formula, space group, functional, shear modulus [GPa]
triclinic SbN7O20, P1, ML-r²SCAN, 4.88
Ga4Bi3Sb, P4mm, ML-r2SCAN+rVV10, 21.3
monoclinic Cu2SnSeS2, Cc, ML-r²SCAN, 27.7
EuMg2CoCu12, Pm-3m, ML-r²SCAN, 44.4